Estimates for ideal, clean interfaces

When tetragonal ThOTe(001) deposited on tetragonal InGaAs2(001) [zincblende (100)] is calculated with ML-estimated r2SCAN+rVV10, the separation work is 0.54 J m⁻². We ran ML-estimated r2SCAN+rVV10 on SiC(110) [F-43m] deposited on orthorhombic LaGaO3(100) and found that its separation work is 3.48 J m⁻². We ran ML-estimated r2SCAN+rVV10 on fcc Rh(100) deposited on orthorhombic KCuO2(010) (remark: this method failed a lab check: work of separation) and found that its separation work is 0.43 J m⁻². We ran ML-estimated r2SCAN+rVV10 on β′-TaRu(110) deposited on scheelite-type SrZnF4(101) (remark: this method failed a lab check: work of separation) and found that its separation work is 2.18 J m⁻².